Surrogate-model predictions for materials that may not exist.

PbPd8Sn3ScMg6 [Cc, #9] | ML-DFT-PBEsol | estimated E_g 0.0 eV